Task: estimate the ML-DFT-r2SCAN result for CoCu$_5$ (P6/mmm, #191).
Answer: λ × ρ$_0$ 11.3 ×10⁻¹⁶ Ω m²